Approximate values: calculated results with some random noise added.

Next is the Mo Σ13(134) GB with the atom at its compressed site removed (2× supercell), where approximate HSE06 (Ansatz, on a learned potential's structure, coarse mesh) puts the segregation energy per defect at 0.04 eV.
The approximate LDA (VASP, on a learned potential's structure, mesh ang: 40) number for the segregation energy per defect of the S-doped Ru (11$\bar{2}$2) grain boundary (dopant at interstitial position 1, small-volume Ru site vacant) is about -1.51 eV.
The segregation energy per defect that approximate r²SCAN (VASP, on a learned potential's structure, cutoff ev: 450, mesh ang: 32) assigns to a Σ17(410) grain boundary in Cu with O at interstitial sites 1 and 2 is about -1.24 eV.
According to approximate r²SCAN (Ansatz, on a learned potential's structure, coarse mesh), the segregation energy per defect for a Σ27(115) grain boundary in Cu with O in hole 1 equals about -0.9 eV.
For reference, the approximate r2SCAN meta-GGA segregation energy per defect for a Σ3(111) grain boundary in Cu with Si for its roomy atom and its tight atom taken out, in a 3-fold cell is -0.05 eV.
For the second structural variant of the Σ5(210) copper grain boundary with oxygen occupying interstice 1, the segregation energy per defect at the approximate r2SCAN meta-GGA level of theory is -0.90 eV.
With exchange and correlation described by approximate LDA (VASP, on a learned potential's structure), the segregation energy per defect for a Σ9(114) grain boundary in Mo with O in hole 1 and C in hole 2 and C for its tight atom is -1.80 eV.
The entry for the sulfur-decorated Σ5(210) grain boundary of copper (solute in interstice 1, 2-fold supercell) records the approximate r²SCAN (Ansatz, on a learned potential's structure, mesh ang: 32) segregation energy per defect as about -1.33 eV.
In approximate r²SCAN (VASP, on a learned potential's structure, coarse mesh), the segregation energy per defect associated with a Σ5(210) Mo GB with O_Mo at the compressed site is about -3.1 eV.
Entry for the (10$\bar{1}$4) ruthenium grain boundary containing a substitutional fluorine impurity at its compact site: approximate r2SCAN meta-GGA segregation energy per defect = -2.4 eV.
Result for the Ir Σ5(210) GB with Cl substituting for Ir at the expanded site, approximate r2SCAN meta-GGA level, segregation energy per defect: -2.01 eV.
In the approximate r2SCAN meta-GGA description of a Σ17(410) Cu GB (variant 2) with one Cu vacancy at the site of large atomic volume, the segregation energy per defect is -1.6 eV.
If approximate LDA (Quantum ESPRESSO, on a learned potential's structure, mesh ang: 32) is used for the Ru(10$\bar{1}$2) GB with C_i at site 1, the resulting segregation energy per defect is about -0.48 eV.
With approximate r²SCAN (Ansatz, on a learned potential's structure, mesh ang: 32), the segregation energy per defect for the Σ13(510) boundary of Mo with O segregated to the compact substitutional site is about -1.68 eV.
